crystal	symmetry	case	method	remark	ionization energy [eV]
Rb3NaV2O7	C2/m	(11-1) slab, from the bulk band edges	ML-HSE	-	5.93
Li5ScF8	P4_332	(210) slab, from the bulk band edges	ML-HSE	-	10.05
K2HfF6	P21/c	(11-1) surface, from the bulk band edges	ML-HSE	-	10.07
ScAl2N3	Pmn2_1	(130) slab, from the bulk band edges	ML-r²SCAN	-	4.81
LaYSe3	Cmcm	(001) slab, from the bulk band edges	ML-r2SCAN+rVV10	-	5.02
Ca2BeN2	Amm2	(102) slab, from the bulk band edges	ML-r²SCAN	-	2.99
MgZn3W4O16	P2	(110) slab, from the bulk band edges	ML-HSE	-	9.26
ZrV2F8	C2/m	(100) slab, from the bulk band edges	ML-HSE	-	5.22
BaNb2O6	Pbam	(010) slab, from the bulk band edges	ML-HSE	-	6.49
BaY2PtO5	Pnma	(100) slab, from the bulk band edges	ML-HSE	-	3.91
RaSr2Y6O12	P-6	(0001) slab, from the bulk band edges	ML-r²SCAN	-	4.06
CoCr2Se4	C2/m	(131) surface, from the bulk band edges	ML-r²SCAN	-	5.37
Se	R-3	(02-21) slab, from the bulk band edges	ML-HSE	-	5.62
In2Ge2Te7	C2/m	(010) slab, from the bulk band edges	ML-r²SCAN	-	5.16
Te3Sn4O10Cl2	C2/m	(010) slab, from the bulk band edges	ML-r2SCAN+U	-	5.89
Ba5As4	Cmce	(100) slab, from the bulk band edges	ML-HSE	-	4.49
K3YSc2Se6	C2/m	(100) slab, from the bulk band edges	ML-r2SCAN+rVV10	-	4.42
Zn4HgS5	I-4m2	(103) slab, from the bulk band edges	ML-HSE	-	6.48
NaDySiO4	P21/c	(100) surface, from the bulk band edges	ML-HSE	4f levels left out	6.30
Cs2NaBi	Cmcm	(100) slab, from the bulk band edges	ML-r²SCAN	-	1.90
MgZnO2	R-3m	(01-15) surface, from the bulk band edges	ML-r²SCAN	-	5.36
MgMoTeO6	P21212	(011) surface, from the bulk band edges	ML-HSE	-	8.03
RuOF3	P2_12_12_1	(101) slab, from the bulk band edges	ML-r²SCAN	-	8.34
Ba3ZrNpGa2O11	P-1	(001) slab, from the bulk band edges	ML-HSE	-	5.90
hexagonal chlorapatite Ca5(PO4)3Cl	-	(11-20) slab, from the bulk band edges	ML-HSE	-	7.00
Ba3Al2P4	C2/c	(110) slab, from the bulk band edges	ML-HSE	-	3.46
Y12Si5S28	P1	(001) slab, from the bulk band edges	ML-r2SCAN+rVV10	-	5.91
Ga2InN3	Imm2	(100) surface, from the bulk band edges	ML-HSE	-	6.00
Cs2PdSb2	Cmcm	(110) slab, from the bulk band edges	ML-HSE	-	2.64
Ca3MgO4	Pmn2_1	(010) slab, from the bulk band edges	ML-HSE	-	4.90
ErOF	R-3m	(10-11) slab, from the bulk band edges	ML-HSE	4f levels left out	8.29